README: all listed values are machine-learned estimates of what the stated method would give and should not be cited as calculations or measurements. Some random noise has been added.

The estimated r2SCAN data give the segregation energy per dopant atom for Zn at a site normally held by Si where BaGe6 meets Si(110) (remark: an idealized interface) as -1.35 eV.
Checked the estimated r2SCAN work of separation for Bi(0001)/MgB-ended aluminium diboride-type MgB2(10-14) with 1.33 ML of N between film and substrate (remark: not checked against measurements) and got about 0.5 J/m².
The table lists the estimated HSE06 interstitial binding energy (relative to the existing neutral cluster and a distant neutral interstitial, positive if bound) for the dopant-decorated vacancy ZnV in silicon with an extra Li atom between lattice sites attached as 1.57 eV.
Evaluating the pair binding energy (neutral charge states, negative if unbound) for Ti at an interstitial site in the first coordination shell of W occupying one In site in zinc-blende InP with estimated HSE06 gives 1.0 eV.
The defect binding energy (pair and separate parts all uncharged, positive means bound) for a pair of adjacent defects in ZnO (P63mc) comprising Hf occupying one Zn site and an interstitial Ru atom, according to estimated HSE06, is 0.3 eV.
Estimated stepwise interstitial binding energy for the complex formed when one Pt atom in an interstitial position joins a monovacancy with one Zn substituted in its first shell in silicon (remark: all defects neutral) (estimated HSE06): 4.0 eV.
